Surrogate-model predictions

formula & theory & remark & work of separation [J/m^2] \\
\hline
Mo$_2$N(001)–Cr(110) interface & estimated r2SCAN+rVV10 & this method has passed no lab check, and failed one on pairs that react & 3.97 \\